{"formula": "single-layer MoSe2 supported on In(101)", "xc": "ML-r2SCAN+rVV10", "unrelaxed work of separation [J/m²]": 0.44}
{"formula": "single-layer HfS2 supported on Sb(0001)", "xc": "ML-r2SCAN+rVV10", "unrelaxed work of separation [J/m²]": 0.25}
{"formula": "monolayer WS2 on Sb(0001)", "xc": "ML-r2SCAN+rVV10", "unrelaxed work of separation [J/m²]": 0.25}
{"formula": "monolayer MoS2 on NbS2", "xc": "ML-r2SCAN+rVV10", "unrelaxed work of separation [J/m²]": 0.32}
{"formula": "monolayer MoSSe (Se side down) on Ti3C2Cl2", "xc": "ML-r2SCAN+rVV10", "unrelaxed work of separation [J/m²]": 0.29}
{"formula": "single-layer PtS2 supported on AuIn2(111)", "xc": "ML-r2SCAN+rVV10", "unrelaxed work of separation [J/m²]": 0.61}
{"formula": "monolayer WSSe (S side down) on TaN(110)", "xc": "ML-r2SCAN+rVV10", "unrelaxed work of separation [J/m²]": 1.47}
{"formula": "single-layer ZrNCl supported on Zn(10-10)", "xc": "ML-r2SCAN+rVV10", "unrelaxed work of separation [J/m²]": 0.29}
{"formula": "single-layer GaTe supported on Cd(10-10)", "xc": "ML-r2SCAN+rVV10", "unrelaxed work of separation [J/m²]": 0.32}
{"formula": "single-layer SnSe2 supported on TiTe2", "xc": "ML-r2SCAN+rVV10", "unrelaxed work of separation [J/m²]": 0.25}
{"formula": "single-layer ZrS2 supported on TaS2", "xc": "ML-r2SCAN+rVV10", "unrelaxed work of separation [J/m²]": 0.26}
{"formula": "single-layer HfSe2 supported on Zr(0001)", "xc": "ML-r2SCAN+rVV10", "unrelaxed work of separation [J/m²]": 2.17}
{"formula": "single-layer phosphorene supported on Cr(110)", "xc": "ML-r2SCAN+rVV10", "unrelaxed work of separation [J/m²]": 5.05}
{"formula": "single-layer BiOCl supported on TiN(110)", "xc": "ML-r2SCAN+rVV10", "unrelaxed work of separation [J/m²]": 1.48}
{"formula": "single-layer Bi2Te3 supported on ZrC(100)", "xc": "ML-r2SCAN+rVV10", "unrelaxed work of separation [J/m²]": 0.51}
{"formula": "monolayer MoSi2N4 on As(0001)", "xc": "ML-r2SCAN+rVV10", "unrelaxed work of separation [J/m²]": 0.26}